Formula, Method, Remark, Density [g/cm³]
Ni71Ti29 glass, ML-DFT (r2SCAN), a learned potential made the glass, 7.67
"ZnO-In2O3-Al2O3 glass (20.9 mol% In2O3 and 5.7 mol% Al2O3, balance ZnO)", ML-r²SCAN+rVV10, a learned potential made the glass, 5.87
B2O3-doped Ta2O5 glass (13 mol% B2O3), ML-r²SCAN+rVV10, a learned potential made the glass, 6.94
Mg37Ni27Ta25B11 glass, ML-DFT (r2SCAN), a learned potential made the glass, 7.50
amorphous Si49B42Zr9 oxide, ML-r²SCAN+rVV10, a learned potential made the glass, 2.34
amorphous Ge24Sn71Sb5, ML-r²SCAN+rVV10, a learned potential made the glass, 5.94
"Ga2O3-In2O3-WO3-ZnO glass (27.1 mol% ZnO, 22.9 mol% Ga2O3 and 20 mol% In2O3, balance WO3)", ML-r²SCAN+rVV10, a learned potential made the glass, 6.15
amorphous Ir83Mg8Ti9 oxynitride with 33% N, ML-r²SCAN+rVV10, a learned potential made the glass, 9.28
Ta54Se35Te11 glass, ML-r²SCAN+rVV10, a learned potential made the glass, 10.61
amorphous Sn76Ti24 oxide, ML-r²SCAN+rVV10, a learned potential made the glass, 6.02
"Nb2O5-ZrO2-Ta2O5 glass (41.3 mol% ZrO2 and 6.3 mol% Ta2O5, balance Nb2O5)", ML-r²SCAN+rVV10, a learned potential made the glass, 4.85
Fe70Si16P14 glass, ML-DFT (r2SCAN), a learned potential made the glass, 6.78
Ti0.58Ge0.31Si0.11O2 glass, ML-r²SCAN+rVV10, a learned potential made the glass, 3.68
"Nb2O5/B2O3/Al2O3-doped SiO2 glass (11.7 mol% Nb2O5, 6.1 mol% B2O3 and 4.9 mol% Al2O3)", ML-r²SCAN+rVV10, a learned potential made the glass, 2.61
"ZnO-SnO2-Al2O3 glass (23.6 mol% SnO2 and 2.6 mol% Al2O3, balance ZnO)", ML-r²SCAN+rVV10, a learned potential made the glass, 5.83
amorphous Hf14Se86, ML-r²SCAN+rVV10, a learned potential made the glass, 5.10
Y2O3-doped ZnO glass (9.3 mol% Y2O3), ML-r²SCAN+rVV10, a learned potential made the glass, 5.47
"La2O3-Ta2O5 glass (47 mol% Ta2O5, balance La2O3)", ML-r²SCAN+rVV10, a learned potential made the glass, 7.19
Se92As4Sn4 glass, ML-r²SCAN+rVV10, a learned potential made the glass, 4.29
Al0.95Y0.05O1.13N0.25 glass, ML-r²SCAN+rVV10, a learned potential made the glass, 3.26
Te0.65Si0.35O2 glass, ML-r²SCAN+rVV10, a learned potential made the glass, 4.60
Te52Ge41Sn7 glass, ML-r²SCAN+rVV10, a learned potential made the glass, 5.60
"HfO2-La2O3-SiO2 glass (17.6 mol% SiO2 and 9.9 mol% La2O3, balance HfO2)", ML-r²SCAN+rVV10, a learned potential made the glass, 7.72
amorphous Si45Hf30In25 oxide, ML-r²SCAN+rVV10, a learned potential made the glass, 5.46